Crystal  Symmetry  Case  Method  Remark  (0/-1) charge transition level above the VBM [eV]
trigonal ordered Ga0.5Al0.5N  P3m1  N_Ga  ML-r2SCAN with HSE06 band edges  further charges may be stable  2.50
trigonal Bi5GeLi7Se9  P-3m1  P_Bi  ML-r2SCAN+rVV10 with HSE06 band edges  further charges may be stable  1.02
tetragonal ordered AlSb0.5P0.5  P-4m2  P_i  ML-HSE06  further charges may be stable  0.66
hexagonal MoSeS (molybdenum sulfoselenide)  P63mc  N_Se  ML-r2SCAN+rVV10 with HSE06 band edges  further charges may be stable  0.21
CaGa2S4  R3c  Ga on Ca's site  ML-DD-RSH-CAM  further charges may be stable  2.28
rhombohedral C6MgN6O6Sr2  R-3  N_O  ML-r2SCAN with HSE06 band edges  further charges may be stable  2.80
tetragonal Al2B2F2O6Sn  I41/amd  O_F  ML-r2SCAN with HSE06 band edges  further charges may be stable  1.65
monoclinic SnPO3F (stannous monofluorophosphate)  P21/c  Sb_Sn  ML-r2SCAN+rVV10 with HSE06 band edges  further charges may be stable  3.09
orthorhombic ordered Hg0.5Zn0.5Se  Pna21  Li_Zn  ML-HSE06  further charges may be stable  0.03
LuY3O6  C2  N on O's site  ML-r2SCAN with HSE06 band edges  further charges may be stable  2.41
Li7CuF8  Fm-3m  F vacancy  ML-r2SCAN with HSE06 band edges  further charges may be stable  3.45
rhombohedral AgScTe3Zn  R3m  Fe_Zn  ML-r2SCAN+rVV10 with HSE06 band edges  further charges may be stable  0.79
rhombohedral ordered Ga0.5Al1.5O3  R-3  Mg_Al  ML-r2SCAN with HSE06 band edges  further charges may be stable  1.45
tetragonal CuLi3O4Ti  I41/a  Li_Ti  ML-HSE06  further charges may be stable  0.97
CoP10  P-1  Se on P's site  ML-r2SCAN+rVV10 with HSE06 band edges  further charges may be stable  1.50
BaMgBiF  P4/nmm  Co on Mg's site  ML-HSE06  further charges may be stable  0.87